Rough figures, taken from calculations and perturbed at random

approximate HSE06 gives one Y atom in place of a host Hf atom adjacent to Lu substituting for Hf in monoclinic HfO2 a binding energy (positive if they attract) (Lu_Hf(-1) + Y_Hf(-1) → Lu_Hf–Y_Hf(-2)) of 0.16 eV.
approximate HSE06 gives a nearest-neighbor pair of a H atom at an interstitial site and Y substituting for Zr in HfZrO4 (space group Pc) (an ordered alloy) (remark: the host may rearrange around Y_Zr(+1)) a Fermi-level-dependent binding energy at the host's own trapped hole's level of 0.39 eV.
approximate HSE06 predicts that Ga on the Al sublattice adjacent to the H_i defect in α-Al2O3 (remark: some electrons of Ga_Al–H_i(-2) may be the host's own) has a binding energy (positive if they attract) (Ga_Al(-1) + H_i(-1) → Ga_Al–H_i(-2)) of 0.19 eV.
approximate HSE06 gives the Mn_Ga-Si_Ga pair in alpha-GaN a binding energy (positive if they attract) (Mn_Ga(-1) + Si_Ga(+1) → Mn_Ga–Si_Ga(0)) of 0.94 eV.
approximate HSE06 gives the nearest-neighbour configuration of an interstitial Cu atom and one C atom in place of a host Si atom in α-quartz SiO2 (space group P3221) (remark: C_Si–Cu_i can rearrange into a lower defect) a binding energy (attraction positive) for C_Si(0) + Cu_i(0) → C_Si–Cu_i(0) of 2.27 eV.
approximate HSE06 gives a complex of a vacant silicon site and interstitial fluorine in zinc-blende SiGe (space group F-43m) (an ordered alloy) (remark: v_Si–F_i(-1) can rearrange into a lower defect; F_i can rearrange into a lower defect) a binding energy (positive if they attract) (v_Si(0) + F_i(-1) → v_Si–F_i(-1)) of 1.03 eV.
approximate HSE06 gives Si substituting for N beside Ge at a Si site in β-Si3N4 (remark: Ge_Si–Si_N can rearrange into a lower defect) a pair binding energy for a Fermi level at mid-gap of 1.56 eV.
approximate HSE06 gives the nearest-neighbour pair of substitutional Se on the Si site and substitutional Se on the Si site in silicon a binding energy at E_F = mid-gap of 1.51 eV.
approximate HSE06 predicts that substitutional Si on the Zr site adjacent to Ta on the Zr sublattice in monoclinic ZrO2 (space group P21/c) has a charge-conserving binding energy for Si_Zr(-1) + Ta_Zr(0) → Si_Zr–Ta_Zr(-1) of 0.23 eV.
approximate HSE06 gives Hf on In's site next to Sn on Ga's site in InGaZnO4 (space group P2/m) (an ordered alloy) (remark: Hf_In–Sn_Ga(+2) can rearrange into a lower defect) a binding energy for Hf_In(+1) + Sn_Ga(+1) → Hf_In–Sn_Ga(+2) of 0.28 eV.